Surrogate-model predictions

Within estimated DFT-HSE06, Na_i–Nb_Hf in polar orthorhombic hafnium oxide (space group No. 29) is found to have a binding energy E_b (energy released on pairing) for neutral defects of 1.66 eV.
Within estimated DFT-HSE06, B on Al's site next to interstitial Cr in wurtzite AlN (space group P63mc) is found to have a binding energy E_b (energy released on pairing) for Fermi energy at the conduction band edge of 1.32 eV.
S_Si–Ga_C in 4H-silicon carbide was studied in estimated DFT-HSE06, where its binding energy E_b (energy released on pairing) for neutral defects equals 2.92 eV.
Within ML-estimated DFT-HSE06, Co_i–Sc_Si in c-silicon is found to have a binding energy E_b (energy released on pairing) for Fermi energy at the conduction band edge of 0.74 eV.
Within ML-estimated DFT-HSE06, Ga_i–O_N in wurtzite gallium nitride (space group No. 186) is found to have a binding energy E_b (energy released on pairing) for O_N (q = +1) + Ga_i (q = +1) + e⁻ ⇌ (O_N–Ga_i) (q = +1) of 0.4 eV.